SrSiS3 (Imma)
functional: ML-r2SCAN shifted to the HSE06 gap
coefficient of direct absorption for 589 nm light: 0.0 per μm

tetragonal Rb3TiF7 (P4/mbm)
functional: ML-r2SCAN+U
valence-band hole effective mass within the ab plane: 9.5 m₀

monoclinic Ca4ScGaAl2O10 (P21/c)
functional: ML-r2SCAN
arithmetic mean of the phonon frequencies: 368 cm-1

LiMgSb (Pnma)
functional: ML-r2SCAN with spin–orbit coupling
valence-band spin-splitting energy: 0.00 meV

MoOS (P-6m2)
functional: ML-r2SCAN and r2SCAN+rVV10
R (below Eg): 0.281

monoclinic Y4PTe2Se (P2/m)
functional: ML-r2SCAN+rVV10
second-order elastic constant C13: 54 GPa

trigonal GaSnPO6 (P-31c)
functional: ML-r2SCAN shifted to the HSE06 gap
index of refraction for c-polarized light (589 nm): 1.93

orthorhombic Hf2CuPt5 (Pbam)
functional: ML-r2SCAN
small-sphere absorption in water over the 400–700 nm range: 7.47 μm²/μm³

tetragonal Co4AsP3Pd20 (I41/amd)
functional: ML-r2SCAN
real relative permittivity (n² − k²) at 633 nm: -5.6

BaSr3Al2 (P4mm)
functional: ML-r2SCAN
ε2 at 633 nm: 8.7

SrCaGaRu (P312)
functional: ML-r2SCAN
magnitude of the spin polarisation P at the Fermi energy: 6.7 %

rhombohedral Ba3IrW9 (R-3m)
functional: ML-r2SCAN
density of states at the Fermi level: 0.65 per eV per atom

monoclinic SrPdF5 (C2/c)
functional: ML-r2SCAN and HSE06
combined IR intensity of all vibrational modes: 2009 km/mol

rhombohedral ScAlB3 (R-3m)
functional: ML-r2SCAN
density ρ: 3.37 g/cm3

tetragonal Mg2CrPd9 (P4/mmm)
functional: ML-r2SCAN
ρ0λ along the best axis: 12.1 ×10⁻¹⁶ Ω m²

SrIrO3 (C2/c), neutral O vacancy, O-rich
functional: ML-r2SCAN
variation of the total magnetic moment: 0.08 μB

tetragonal Mg2SeS2 (I41md)
functional: ML-r2SCAN+rVV10 and r2SCAN
hole polaron binding energy: 83 meV

trigonal La2MgV2Se3S5 (P3)
functional: ML-r2SCAN+rVV10
bandwidth of hyperbolic dispersion: 0.000 eV

trigonal Y6MnSi2S14 (P3)
functional: ML-r2SCAN and HSE06
maximum shear piezoelectric coefficient d: 52 pC/N

monoclinic S4H3CuI2Sr2 (P21/c)
functional: ML-r2SCAN+rVV10
hole effective mass along [001]: 4.3 m₀

rhombohedral bismuth nickelate (BiNiO3) (R-3c)
functional: ML-r2SCAN+U
550 nm reflectance: 20.6 %

tetragonal Cu8SiP2 (I41/a)
functional: ML-r2SCAN
ρ0λ along the best axis: 13.8 ×10⁻¹⁶ Ω m²

tetragonal Y2Ni4PdGa3 (P-4m2)
functional: ML-r2SCAN
perceptual lightness L*: 80.7

AgCo2As3O10 (P-42m)
functional: ML-r2SCAN+U shifted to the HSE06 gap
index of refraction at 589 nm: 1.88